According to ML-PBEsol+U, Ag5Cd2F12 (C2/m) (remark: without LO-TO splitting) has a maximum zone-center phonon frequency (no LO-TO splitting) of 449 cm-1.
At the ML-r2SCAN level, K2Ge3 (I4/mmm) (remark: without LO-TO splitting) shows a maximum zone-center phonon frequency (no LO-TO splitting) of 258 cm-1.